Machine-learning estimates, not calculations

Calculations on the Hf3Te2(001) [I4/mmm]/boron arsenide (110) [F-43m] interface with ML-r2SCAN+rVV10 (remark: this method failed a lab check: work of separation) yield a work of separation of 0.34 J/m². Calculations on the tantalum nitride (10-10) [P-6m2]/erbium antimonide (100) [Fm-3m] interface with ML-r2SCAN+rVV10 yield a work of separation of 1.13 J/m². With ML-r2SCAN+rVV10, we obtain for the YbIn(100) [Pm-3m]/copper(110) [Fm-3m] interface a work of separation of 3.16 J/m². With ML-r2SCAN+rVV10, we obtain for the iridium(110) [Fm-3m]/ditungsten boride (101) [I4/mcm] interface a work of separation of 7.32 J/m². Calculations on the strontium oxide (100) [Fm-3m]/sodium telluride (111) [Fm-3m] interface with ML-r2SCAN+rVV10 yield a work of separation of 0.46 J/m². Calculations on the tetrairon nitride (111) [Pm-3m]/titanium dioxide (101) [P42/mnm] interface with ML-r2SCAN+rVV10 (remark: this method failed a lab check: work of separation) yield a work of separation of 2.64 J/m². Calculations on Pm-3m ScAl3(110) on Pm-3m MgPd(100) with ML-r2SCAN+rVV10 yield a work of separation of 3.55 J/m². Calculations on W(110) on LaB6(111) (calcium hexaboride structure) with ML-r2SCAN+rVV10 (remark: this method has passed no lab check, and failed one on pairs that react) yield a work of separation of 3.39 J/m². With ML-r2SCAN+rVV10, we obtain for the nickel subsulfide (10-11) [R32]/Ir3Si4(100) [Pnma] interface a work of separation of 2.05 J/m². Calculations on the TaNi2(001) [I4/mmm]/magnesium ditelluride (100) [Pa-3] interface with ML-r2SCAN+rVV10 (remark: this method failed a lab check: work of separation) yield a work of separation of 2.1 J/m². With ML-r2SCAN+rVV10, we obtain for the dimolybdenum carbide (010) [Pbcn]/actinium(111) [Fm-3m] interface a work of separation of 3.37 J/m². With ML-r2SCAN+rVV10, we obtain for the MgPd(111) [Pm-3m]/IrGe(001) [Pnma] interface a work of separation of 2.7 J/m². Calculations on the tungsten disilicide (001) [I4/mmm]/calcium peroxide (001) [I4/mmm] interface with ML-r2SCAN+rVV10 (remark: this method failed a lab check: work of separation) yield a work of separation of 4.99 J/m². With ML-r2SCAN+rVV10, we obtain for the lanthanum hexaboride (111) [Pm-3m]/ScPt3(111) [Pm-3m] interface a work of separation of 4.15 J/m². With ML-r2SCAN+rVV10, we obtain for the AgLaOS(102) [P4/nmm]/lithium fluoride (100) [Fm-3m] interface a work of separation of 0.51 J/m². Calculations on P4/mmm Ba2Nb5O9(001) on Fm-3m Al(110) with ML-r2SCAN+rVV10 yield a work of separation of 1.14 J/m².